* AuTa9S20 in P-1: ML-r2SCAN+rVV10 energy of formation -1.09 eV per atom
* Cu(Rh) alloy at 800 K: ML-r2SCAN free energy of segregation to grain boundaries -0.13 eV
* rhombohedral ZnSnF6(01-12)/orthorhombic SrCaSi(100) heterostructure: ML-r2SCAN+rVV10 with HSE06 band edges valence offset (film less substrate) -5.63 eV
* La2Ag2Al in Cmc21, (010) surface: ML-r2SCAN work function 2.84 eV
* Na6NiF8 in Fm-3m: ML-HSE06 electronic permittivity 1.86
* BaCr2RuO6 in Pbcn, Pr on Ba's site: ML-r2SCAN with HSE06 band edges (remark: further charges may be stable; 4f levels left out) transition level above valence band (+1/0) 1.79 eV
* BaMgAg4In2 in R-3m: ML-r2SCAN energy of formation -0.22 eV per atom
* Co(0001) on top of tetragonal zirconia-structured HfO2(101): ML-r2SCAN+rVV10 with HSE06 band edges electron barrier 2.47 eV
* ZnS in P3m1, Zn self-interstitial: ML-r2SCAN with HSE06 band edges (remark: further charges may be stable) transition level above valence band (+1/0) 2.36 eV
* V2CaO6 in P321: ML-HSE06, on the structure from r2SCAN electronic permittivity in HSE06 4.80
* Pd(111) on top of NbSi2(11−21): ML-r2SCAN+rVV10 (remark: this method failed a lab check) work of separation 4.44 J/m²
* Mn2Ir(CN)6 in P-31m, at 300 K: ML-r2SCAN isotopically pure lattice thermal conductivity 2.56 W/(m K)
* CuNb3O8 in P21/c, interstitial H: ML-DD-RSH-CAM (remark: further charges may be stable) transition level above valence band (+1/0) 1.75 eV
* Nb0.42Te0.3Ag0.28 glass: ML-r2SCAN+rVV10 (remark: a learned potential made the glass) density 7.81 g/cm³
* Si0.58P0.36B0.06O2.15 glass: ML-r2SCAN+rVV10 (remark: a learned potential made the glass) formation energy -2.67 eV/atom
* TlBO3 in P3121, (0001) slab: ML-r2SCAN ionization potential 6.86 eV